Estimated by a model fitted to DFT

{"compound": "rutile germanium(IV) oxide", "system": "pair made of a substitutional B impurity at the Ge site and a substitutional Ga impurity at the Ge site (BGe–GaGe)", "method": "ML-predicted HSE06", "pairing energy (positive means attraction) for (B_Ge-Ga_Ge)^1+ from B_Ge^1+ + Ga_Ge^0 [eV]": 0.88}
{"compound": "diamond-cubic germanium", "system": "Sn_i migration, charge state +1", "method": "ML-r²SCAN", "migration barrier [eV]": 1.02}
{"compound": "wurtzite gallium mononitride", "space_group": "#186", "system": "pair made of a substitutional S impurity at the N site and a substitutional W impurity at the Ga site (SN–WGa)", "method": "estimated HSE06", "remark": "shallow levels aren't counted", "ε(2+/1+) − Ev [eV]": 2.15}
{"compound": "baddeleyite-type hafnium(IV) oxide", "system": "pair made of a substitutional Al impurity at the Hf site and a substitutional Lu impurity at the Hf site (AlHf–LuHf)", "method": "ML-estimated HSE06", "remark": "shallow levels aren't counted", "ε(0/2−) − Ev [eV]": 1.43}
{"compound": "zinc-blende SiGe", "system": "pair made of a substitutional Sn impurity at the Ge site and interstitial Na (Sn_Ge–Na_i), modeled as an ordered alloy", "method": "ML-predicted HSE06", "pairing energy (positive means attraction) for Fermi energy at mid-gap [eV]": 0.11}
{"compound": "red copper oxide", "space_group": "#224", "system": "pair made of a substitutional C impurity at the O site and a substitutional In impurity at the Cu site (CO–InCu)", "method": "estimated HSE06", "pairing energy (positive means attraction) for (C_O-In_Cu)^0 from C_O^1- + In_Cu^1+ [eV]": 1.21}
{"compound": "hexagonal lanthanum sesquioxide", "space_group": "#164", "system": "pair made of a substitutional Si impurity at the La site and interstitial Cu (Si_La–Cu_i)", "method": "estimated HSE06", "remark": "shallow levels aren't counted", "ε(3+/2+) − Ev [eV]": 1.91}
{"compound": "beta-Si3N4", "space_group": "P63/m", "system": "Be on Si's site next to Mg on Si's site", "method": "ML-predicted HSE06", "remark": "shallow levels aren't counted", "ε(1−/2−) − Ev [eV]": 1.35}
{"compound": "2H-tungsten(IV) sulfide", "space_group": "#194", "system": "pair made of a substitutional Ba impurity at the W site and a substitutional Sc impurity at the W site (BaW–ScW)", "method": "surrogate HSE06", "remark": "shallow levels aren't counted", "acceptor ionization energy (0/1−) [eV]": 0.31}
{"compound": "rutile tin(IV) oxide", "system": "pair made of a substitutional Sb impurity at the Sn site and a substitutional Zr impurity at the Sn site (SbSn–ZrSn)", "method": "estimated HSE06", "pairing energy (positive means attraction) for (Sb_Sn-Zr_Sn)^1+ from Sb_Sn^1+ + Zr_Sn^0 [eV]": 0.08}
{"compound": "zinc-blende InP", "space_group": "F-43m", "system": "B on In's site next to Sn on In's site", "method": "ML-predicted HSE06", "pairing energy (positive means attraction) for Fermi energy at mid-gap [eV]": -0.03}
{"compound": "cubic Y2O3", "space_group": "Ia-3", "system": "Mg on Y's site next to interstitial Y", "method": "ML-predicted HSE06", "remark": "shallow levels aren't counted", "ε(1+/0) − Ev [eV]": 4.87}
{"compound": "4H-carborundum", "system": "pair made of a substitutional F impurity at the Si site and a substitutional Mg impurity at the Si site (FSi–MgSi)", "method": "ML-HSE06", "remark": "shallow levels aren't counted", "ε(1−/2−) − Ev [eV]": 2.67}
{"compound": "diamond-cubic elemental silicon", "system": "Si-vacancy-assisted migration of Si-site Mn, charge state -1", "method": "ML-r²SCAN", "migration barrier [eV]": 1.35}
{"compound": "monoclinic zirconium(IV) oxide", "system": "pair made of a substitutional Ge impurity at the Zr site and a substitutional Zn impurity at the Zr site (GeZr–ZnZr)", "method": "ML-HSE06", "remark": "shallow levels aren't counted", "ε(2+/1+) − Ev [eV]": 0.27}
{"compound": "hafnon (hafnium(IV) silicate)", "system": "pair made of interstitial Na and interstitial Ni (Na_i–Ni_i)", "method": "surrogate HSE06", "pairing energy (positive means attraction) for (Na_i-Ni_i)^3+ from Na_i^1+ + Ni_i^2+ [eV]": -0.6}
{"compound": "2H-MoS2", "space_group": "P63/mmc", "system": "Se on S's site next to Sr on Mo's site", "method": "estimated HSE06", "pairing energy (positive means attraction) for Fermi energy at the valence band edge [eV]": 0.19}
{"compound": "wurtzite aluminium nitride", "system": "Ru_i migration, charge state +3", "method": "ML-r²SCAN", "migration barrier [eV]": 2.39}
{"compound": "monoclinic gallium sesquioxide", "system": "pair made of a substitutional Be impurity at the Ga site and interstitial Cl (Be_Ga–Cl_i)", "method": "ML-estimated HSE06", "remark": "shallow levels aren't counted", "acceptor ionization energy (0/1−) [eV]": 3.4}
{"compound": "rhombohedral lanthanum aluminium oxide", "system": "pair made of a substitutional Fe impurity at the Al site and a substitutional Hf impurity at the Al site (FeAl–HfAl)", "method": "ML-predicted HSE06", "remark": "shallow levels aren't counted", "Ec − ε(2+/1+) [eV]": 4.59}
{"compound": "B4 zinc monoxide", "system": "pair made of a substitutional Ga impurity at the Zn site and interstitial Li (Ga_Zn–Li_i)", "method": "ML-estimated HSE06", "pairing energy (positive means attraction) for neutral pair from neutral constituents [eV]": -0.56}
{"compound": "hafnium zirconate", "space_group": "#7", "system": "pair made of a substitutional Lu impurity at the Hf site and a substitutional Lu impurity at the Zr site (LuHf–LuZr), modeled as an ordered alloy", "method": "ML-estimated HSE06", "remark": "shallow levels aren't counted", "ε(0/2−) − Ev [eV]": 1.02}
{"compound": "zinc-blende aluminium arsenide", "system": "pair made of a substitutional Cl impurity at the As site and a substitutional F impurity at the As site (ClAs–FAs)", "method": "ML-HSE06", "pairing energy (positive means attraction) for (Cl_As-F_As)^4+ from Cl_As^2+ + F_As^2+ [eV]": -0.84}
{"compound": "cubic gallium(III) antimonide", "system": "pair made of a substitutional F impurity at the Sb site and a substitutional N impurity at the Sb site (FSb–NSb)", "method": "ML-predicted HSE06", "pairing energy (positive means attraction) for neutral pair from neutral constituents [eV]": 0.48}